# A fitted model's guesses for materials that may not exist

Calculations on the (102) surface of tetragonal MoO6Sc2 (I-42m) with ML-r2SCAN meta-GGA yield a tensile surface stress averaged over directions of 1.67 N/m.
With ML-r2SCAN meta-GGA, we obtain for the (110) surface of TiRh5Ni2 (P-4m2) a tensile surface stress averaged over directions of 1.90 N/m.
With ML-r2SCAN meta-GGA, we obtain for the (100) surface of cubic CdS (Fm-3m) a tensile surface stress averaged over directions of 1.11 N/m.
Calculations on the (001) surface of orthorhombic Ba3Sn5 (Cmcm) with ML-r2SCAN meta-GGA yield a tensile surface stress averaged over directions of 0.32 N/m.
With ML-r2SCAN meta-GGA, we obtain for the (31-1) surface of monoclinic C5Co6 (C2/m) a tensile surface stress averaged over directions of 3.35 N/m.
With ML-r2SCAN+rVV10, we obtain for the (010) surface of orthorhombic PZn (Pbca) a tensile surface stress averaged over directions of -0.19 N/m.
With ML-r2SCAN meta-GGA, we obtain for the (110) surface of orthorhombic NNdZr2 (Cmcm) a tensile surface stress averaged over directions of 1.42 N/m.
With ML-r2SCAN meta-GGA, we obtain for the (311) surface of ScGa2 (Fd-3m) a tensile surface stress averaged over directions of 1.63 N/m.
Calculations on the (100) surface of tetragonal AgF4Sc (P4/mmm) with ML-r2SCAN meta-GGA yield a tensile surface stress averaged over directions of 0.70 N/m.
With ML-r2SCAN meta-GGA, we obtain for the (001) surface of tetragonal P2PrRh2 (I4/mmm) a tensile surface stress averaged over directions of 1.63 N/m.
With ML-r2SCAN meta-GGA, we obtain for the (111) surface of cubic AgIr2Mg (Fm-3m) a tensile surface stress averaged over directions of 2.16 N/m.
Calculations on the (20-21) surface of La2RhGe3 (P6/mmm) with ML-r2SCAN meta-GGA yield a tensile surface stress averaged over directions of 0.90 N/m.
With ML-r2SCAN meta-GGA, we obtain for the (100) surface of orthorhombic Al2Ga3In5Ir6Pd4 (Imm2) a tensile surface stress averaged over directions of 2.28 N/m.
With ML-r2SCAN meta-GGA, we obtain for the (110) surface of tetragonal Ge3MgRu2 (P4/mmm) a tensile surface stress averaged over directions of 2.75 N/m.
With ML-r2SCAN meta-GGA, we obtain for the (110) surface of tetragonal Pt4Se (P-421c) a tensile surface stress averaged over directions of 1.81 N/m.
With ML-r2SCAN+U, we obtain for the (110) surface of tetragonal HfNbO4 (I41md) a tensile surface stress averaged over directions of 0.97 N/m.
With ML-r2SCAN meta-GGA, we obtain for the (100) surface of tetragonal Cu3Ga2Mg (P4/mmm) a tensile surface stress averaged over directions of 1.69 N/m.
Calculations on the (110) surface of La6MnCo3Ni2Ge7 (P4/mmm) with ML-r2SCAN meta-GGA yield a tensile surface stress averaged over directions of 0.98 N/m.
Calculations on the (001) surface of orthorhombic HfLa3Zr10 (Pmma) with ML-r2SCAN meta-GGA yield a tensile surface stress averaged over directions of 1.03 N/m.
Calculations on the (010) surface of orthorhombic In3PTe3 (Pmn21) with ML-r2SCAN meta-GGA yield a tensile surface stress averaged over directions of 0.19 N/m.
Calculations on the (0001) surface of SrZr4(PO4)6 (R-3) with ML-r2SCAN meta-GGA yield a tensile surface stress averaged over directions of 0.75 N/m.
Calculations on the (001) surface of orthorhombic SSc3Te2 (Immm) with ML-r2SCAN meta-GGA yield a tensile surface stress averaged over directions of 1.39 N/m.
With ML-r2SCAN meta-GGA, we obtain for the (010) surface of orthorhombic K3OS3V (Cmc21) a tensile surface stress averaged over directions of 0.17 N/m.
With ML-r2SCAN meta-GGA, we obtain for the (100) surface of orthorhombic As2Pd (Pnnm) a tensile surface stress averaged over directions of 0.24 N/m.